Within ML-r²SCAN+U+rVV10, manganese tin fluoride (MnSn2F12) in P2, #3 is found to have a predicted min. direct gap of 2.6 eV.